We take the ML-estimated total thermal conductivity of Ag3NbS3.82Se0.18 to be 0.56 W/m·K.
We take the ML-estimated total thermal conductivity of SrIn2V2Er2O12 to be 1.53 W/m·K.
We take the ML-estimated total thermal conductivity of Rb8SiSe6 to be 0.65 W/m·K.
We take the ML-estimated total thermal conductivity of Gd2Mn3As4 to be 2.60 W/m·K.
We take the ML-estimated total thermal conductivity of Ca3Ga5N7 to be 1.78 W/m·K.
We take the ML-estimated total thermal conductivity of LiRu3I10 to be 1.02 W/m·K.
We take the ML-estimated total thermal conductivity of TiFeGe to be 12.6 W/m·K.
We take the ML-estimated total thermal conductivity of NiSi3 to be 37.5 W/m·K.
We take the ML-estimated total thermal conductivity of ordered AgAlSe0.5S1.5 (space group C2) to be 0.66 W/m·K.